Source of all values: a machine-learned model estimating the named method's output, not calculations or measurements. Some random noise has been added.

For a single As atom replacing Se as a nearest neighbour of Sc on the W sublattice in bulk 2H-WSe2, the neutral-pair binding energy expected from ML-HSE06 is 0.4 eV.
The ML-HSE06 prediction for the pairwise binding energy of the first-neighbour pair formed by an extra Mn atom between lattice sites and Sr substituting for Ge in Ge (Fd-3m) (remark: all defects neutral) is about 2.28 eV.
Method: ML-HSE06; property: binding energy (neutral pair relative to its separate neutral parts, positive if bound); structure: the nearest-neighbour pair of one P atom in place of a host O atom and one Sr atom in place of a host Hf atom in hafnon, HfSiO4; value: about 2.6 eV.
The ML-r2SCAN prediction for the dopant segregation energy of C on the Si sublattice at the boundary between Si(111) and a film of ScNi2Ga (remark: an idealized interface) is -0.9 eV.
According to ML-r2SCAN, the interface segregation energy for an interstitial H atom at the junction of Sb and Si(111) (remark: an idealized interface) equals -0.83 eV.
The association energy (energy released on pairing, with all species neutral) for the first-neighbour pair formed by a single Zn atom replacing Ge and a single Zr atom replacing Ge in germanium, according to ML-HSE06, is 0.45 eV.
With the ML-r2SCAN+rVV10 functional, the relaxed work of separation for Ba(110) on β-NaFeO2-type MgSiN2(100) with 4.2 atoms of Al per square nanometre between them (remark: this method failed its lab check) works out to 1.2 J/m2.
ML-r2SCAN bulk-to-interface transfer energy (dopant energy at the best interface site minus that in the semiconductor) for substitutional Se on the Si site at the interface of Ba on SiGe(110) (remark: an idealized interface): -3.5 eV.
For the binding energy (neutral pair relative to its separate neutral parts, positive if bound) of interstitial Fe immediately neighbouring an interstitial B atom in AlN, ML-HSE06 yields 1.34 eV.
